Surrogate-model predictions:

compound  symmetry  case  theory  remark  result
monoclinic strontium magnesium tungstate  P21/c  Mg-on-W antisite defect (Mg_W)  ML-r2SCAN with HSE06 band edges  further charges may be stable  transition level above valence band (0/-1) 1.38 eV
trigonal FrCu2YB2S6  P-3  -  ML-DFT-HSE06  -  electronic permittivity 4.37
CsNaHg2F6  Pmc21  -  ML-DFT-HSE06  -  electronic permittivity 2.60
hexagonal ThTiSi3(0001) surface  P63/mmc  -  ML-DFT-r2SCAN  -  surface energy 1.67 J/m2
Ba3Mn2VZn4Fe14  Cmcm  (130) surface  ML-DFT-r2SCAN  -  surface energy 1.11 J/m2
amorphous Se48Si44As8  -  -  ML-r2SCAN+D3  a learned potential made the glass  formation energy -0.27 eV/atom
monoclinic LiMg3Pd(PO4)3(010) surface  C2/c  -  ML-RPBE  -  adsorption energy of C by RPBE 4.69 eV
Ni(001) deposited on B-terminated ZrB2(0001)  -  -  ML-r2SCAN+rVV10  this method failed a lab check  work of separation 5.64 J/m²
amorphous Ca21Ge43P9Te27  -  -  ML-r2SCAN+rVV10  a learned potential made the glass  Young's modulus 41.8 GPa
triclinic Mg4ZrN4  P-1  temp. 300 K  ML-DFT-r2SCAN  -  isotopically pure lattice thermal conductivity 7.2 W/(m K)
orthorhombic MnSeCl  Pmmn  -  ML-r2SCAN+U+rVV10  -  formation energy -0.99 eV/atom
ScRh3–GaN(0001) interface  -  -  ML-r2SCAN with HSE06 band edges  this method failed a lab check  electron barrier 1.45 eV
tetragonal PuCo2Ge2  I4/mmm  -  ML-DFT-r2SCAN  -  shear modulus 68 GPa
RuS2(100) [Pa-3]/InP(100) [F-43m] stack  -  -  ML-r2SCAN+rVV10  this method failed a lab check  work of separation 1.49 J/m²
PbC2O4  P-1  C and Pb on each other's sites, charge: 0  ML-DFT-r2SCAN  -  energy to exchange two nearby atoms 4.87 eV
rhombohedral Ba4ZnSe5  R3m  -  ML-DFT-r2SCAN  -  electronic permittivity by r2SCAN 5.10
tetragonal Pd3Pt4Sb  I4/mmm  -  ML-DFT-r2SCAN  -  shear modulus 44.0 GPa
K2In2TiSe6  Cc  -  ML-DFT-r2SCAN  -  electronic permittivity by r2SCAN 5.42
amorphous Sc2O3-SiO2-HfO2 (39.9 mol% Sc2O3 and 15.4 mol% HfO2, balance SiO2)  -  -  ML-r2SCAN with HSE06's shift  a learned potential made the glass; this method failed a lab check  estimated Tauc gap 5.77 eV
amorphous Al2O3-ZrO2-HfO2 (42.9 mol% ZrO2 and 14.3 mol% HfO2, balance Al2O3)  -  -  ML-DFT-r2SCAN  a learned potential made the glass  static dielectric constant 14.2
amorphous SrO-doped Ta2O5 (23 mol% SrO)  -  -  ML-r2SCAN with HSE06's shift  a learned potential made the glass; this method failed a lab check  estimated Tauc gap 4.69 eV
cubic ZrPd8Sn7(211) surface  Pm-3m  -  ML-DFT-r2SCAN  -  surface energy 0.77 J/m2
Fe(110) deposited on Ru-terminated RuSi(111)  -  -  ML-r2SCAN+rVV10  this method failed a lab check  work of separation 4.03 J/m²
orthorhombic SrDy2Ta2MoN6  Cmcm  -  ML-DFT-r2SCAN  -  formation energy -1.45 eV/atom
orthorhombic Er2BeS4  Pnma  -  ML-DFT-r2SCAN  -  mean electron effective mass 0.66 m_e
cubic hafnium nickel tin  F-43m  Ga-for-Sn substitution (Ga_Sn)  ML-DFT-HSE06  further charges may be stable  transition level above valence band (0/-1) 0.02 eV
monoclinic Ta2W4O13  Pc  -  ML-DFT-r2SCAN  -  bulk modulus 214 GPa
amorphous Te74As14Sb12  -  -  ML-r2SCAN+D3  a learned potential made the glass  estimated gap without tail states 0.87 eV
Hf7Ti8AlSb48  P-43m  -  ML-DFT-r2SCAN  -  bulk modulus 63 GPa
trigonal SrCa2Se3  P-3m1  N-for-Se substitution (N_Se)  ML-DFT-HSE06  further charges may be stable  transition level above valence band (0/-1) 1.07 eV
Co2Bi3  Fm-3c  (110) surface  ML-RPBE  -  adsorption energy of OH by RPBE 0.14 eV
tetragonal Ba2V2GaP3Pd3  P4mm  -  ML-DFT-r2SCAN  -  plasma frequency 2.49 eV